Approximate values from a learned model for materials that may not exist.

At the ML-r²SCAN level, Al15BN16 (P3m1) shows a conduction-band effective mass of 0.4 mₑ.
At the ML-r²SCAN level, BaAg$_{2}$NiF$_{6}$ (P2$_{1}$/c) shows a conduction-band effective mass of 0.6 mₑ.
According to ML-r²SCAN, Na$_{8}$Al$_{7}$GaO$_{16}$ (C2/c) has a conduction-band effective mass of 0.5 mₑ.
At the ML-r²SCAN, without spin-orbit coupling, over all directions level, Cs$_{2}$AgAl$_{3}$F$_{12}$ (R-3m) shows a conduction-band effective mass of 0.6 mₑ.
At the ML-r²SCAN level, KGeF$_{5}$ (C2/c) shows a conduction-band effective mass of 0.7 mₑ.
At the ML-r²SCAN+rVV10 level, CH$_{2}$O$_{2}$F$_{2}$·HF (P-1) shows a conduction-band effective mass of 1.0 mₑ.
At the ML-r²SCAN level, Cs$_{4}$Pd$_{2}$I$_{3}$Br$_{3}$F$_{2}$ (P-3m1) shows a conduction-band effective mass of 1.2 mₑ.
According to ML-r²SCAN+rVV10, WReON$_{3}$H$_{2}$ (Pm) has a conduction-band effective mass of 0.5 mₑ.
At the ML-r²SCAN level, LaY(PO4)2 (P-3m1) shows a conduction-band effective mass of 3 mₑ.
At the ML-r²SCAN level, Cs$_{3}$AgH$_{4}$Au$_{2}$ (C222$_{1}$) shows a conduction-band effective mass of 0.6 mₑ.
At the ML-r²SCAN level, SrLiAlH$_{6}$ (I4/mmm) shows a conduction-band effective mass of 0.4 mₑ.
According to ML-r²SCAN+U, Ba$_{2}$CoVO$_{6}$ (P2$_{1}$/c) has a conduction-band effective mass of 10 mₑ.